However they are worded, all statements below give machine-learned estimates of the named method's results, not calculations or measurements. Some random noise has been added.

The short answer is that the ML-predicted HSE06 neutral binding energy (referenced to the two isolated neutral defects, positive if pairing is favoured) for the Br-on-O substitution and Ba substituting for Ge side by side in quartz-type GeO2 is 5.2 eV.
In ML-predicted HSE06, the pair binding strength (energy by which the neutral pair lies below its separate neutral constituents) associated with S on the O sublattice and the Pd-on-Si substitution side by side in ZrSiO4 is 2.3 eV.
The ML-predicted HSE06 value of the pair binding strength (energy by which the neutral pair lies below its separate neutral constituents) for Pd on the Sn sublattice next to the Ru-on-Sn substitution in SnO2 (P42/mnm) is 0.5 eV.
The ML-predicted HSE06 functional places the pairwise binding energy for the first-neighbour pair formed by Nb at an interstitial site and interstitial Ag in WS2 (P63/mmc) (remark: all defects neutral) at 0.3 eV.
Density functional theory with ML-predicted HSE06 puts the pairing energy (isolated neutral defects minus neutral pair, positive if bound) for a complex of an extra B atom between lattice sites and the Br_O substitutional defect at nearest-neighbour separation in polar orthorhombic HfO2 at -0.7 eV.
ML-predicted HSE06 puts the binding energy for a defect pair in monolayer MoSe2 with a vacant Mo site next to the O_Se substitutional defect (remark: all defects neutral) at 0.8 eV.
System: the Sb_Se substitutional defect in the first coordination shell of Hf at a site normally held by Mo in monolayer MoSe2; functional: ML-predicted HSE06; pairing energy (isolated neutral defects minus neutral pair, positive if bound): about 0.82 eV.
The table lists the ML-predicted HSE06 association energy (energy released on pairing, with all species neutral) for a single Na interstitial and Bi substituting for Si in adjacent positions in the SiO2 lattice as about 2.4 eV.
ML-predicted HSE06 | a complex of C at a site normally held by Si and substitutional Sr on the Si site at nearest-neighbour separation in ZrSiO4 (I41/amd) | binding energy (separated minus paired, all defects neutral) | 0.6 eV
